A fitted model's guesses for known or invented materials (not first-principles results)

Calculations on PbSn3O8 (space group P2/m) with ML-r²SCAN yield a compression modulus of 187 GPa.
Calculations on Zn2TlBSb2Te2 (space group P6_3) with ML-r2SCAN+rVV10 yield an E_form of -0.10 eV per atom.
With ML-r2SCAN+rVV10, we obtain for amorphous (GeO2)0.463(Al2O3)0.177(MgO)0.317(Ga2O3)0.043 (remark: a learned potential made the glass) a Young modulus of 105 GPa.
With ML-r²SCAN, we obtain for HfTa2P(211) (space group I-4) a vacuum work function of 3.83 eV.